Within ML-r2SCAN+rVV10, amorphous Ge17Sb16Se67 (at.%) (remark: a learned potential made the glass) is found to have a material density of 4.57 g/cm3.